Within ML-r2SCAN on a learned potential's paths, O vacancy diffusion in YAlO3 in Pnma (ion charge: -2, path: the easiest) is found to have a migration energy barrier of 0.7 eV.
a cubic Mg2Ge(111)/orthorhombic perovskite NdGaO3(001) stack was studied in ML-r2SCAN+rVV10 (remark: this method failed a lab check), where its separation work equals 1.2 J m⁻².